Estimates for ideal, clean interfaces

ML-r²SCAN+rVV10 predicts that the F4̄3m AlAs(100)/P4̄m2 Ga₂AsP(001) [zincblende (100)] interface has an ideal work of separation of 3.02 J m⁻².

ML-r²SCAN+rVV10 predicts that P-6m2 WC(11-20) on Cmc21 Si2N2O(110) (remark: this method failed a lab check: work of separation) has an ideal work of separation of 2.52 J m⁻².

ML-r²SCAN+rVV10 predicts that the P4₂/mnm MoO₂(101)/Pm3̄m SrTiO₃(110) interface (remark: this method failed a lab check: work of separation) has an ideal work of separation of 1.34 J m⁻².

ML-r²SCAN+rVV10 gives the F4̄3m GaSb(110)/I4̄2d MgSiAs₂(100) interface an ideal work of separation of 0.87 J m⁻².

ML-r²SCAN+rVV10 predicts that the I4/mmm NbGa₃(101)/P3̄m1 Sm₂O₂S(011̄1) interface (remark: this method failed a lab check: work of separation) has an ideal work of separation of 1.24 J m⁻².

ML-r²SCAN+rVV10 predicts that the Pm3̄m TbZn(111)/P6₃/mmc AuSn(101̄0) interface has an ideal work of separation of 2.57 J m⁻².

ML-r²SCAN+rVV10 gives the Pnma Sb₂Se₃(100)/R3̄m LaCuO₂(011̄2) interface an ideal work of separation of 0.47 J m⁻².

ML-r²SCAN+rVV10 gives the P6₃/mmc Ru(0001)/Fd3̄m LaRu₂(100) interface an ideal work of separation of 3.89 J m⁻².

ML-r²SCAN+rVV10 gives the R3m GeTe(112̄0)/C2/m AlNbO₄(110) interface an ideal work of separation of 0.5 J m⁻².

ML-r²SCAN+rVV10 predicts that the Cmcm SrSn(111)/P2₁3 FeSi(110) interface (remark: this method failed a lab check: work of separation) has an ideal work of separation of 1.84 J m⁻².

ML-r²SCAN+rVV10 gives P-6m2 NbN(10-10) on Fd-3m ZnAl2O4(100) (remark: this method failed a lab check: work of separation) an ideal work of separation of 1.49 J m⁻².

ML-r²SCAN+rVV10 predicts that the R3c BiFeO₃(112̄0)/Fm3̄m CaF₂(110) interface has an ideal work of separation of 1.11 J m⁻².

ML-r²SCAN+rVV10 predicts that the Pm3̄m ScAl₃(100)/R3̄m RbNdSe₂(101̄4) interface (remark: this method failed a lab check: work of separation) has an ideal work of separation of 0.67 J m⁻².

ML-r²SCAN+rVV10 gives the Pmmn TaNi₃(100)/I4/mmm In(101) interface an ideal work of separation of 2.55 J m⁻².

ML-r²SCAN+rVV10 gives the Pm3̄m AuZn(110)/I4̄2d ZnSnSb₂(110) interface (remark: this method failed a lab check: work of separation) an ideal work of separation of 1.26 J m⁻².

ML-r²SCAN+rVV10 gives R-3m NaScO2(0001) on Cmme Pb2OClF(001) an ideal work of separation of 0.53 J m⁻².